crystal & symmetry & system & functional & remark & acceptor level (-1/0) above Ev [eV] \\
\hline
SrLaF5 & C2/c & Va_F center & ML-HSE06 hybrid DFT & further charges may be stable & 8.4 \\